Machine-learning estimates, not calculations

ML-predicted HSE06 run on HfO2 (hafnium dioxide) (Pca2_1, #29), arsenic on the oxygen site adjacent to beryllium on the hafnium site finished: complex binding energy (Fermi energy at mid-gap, positive if bound) = 1 eV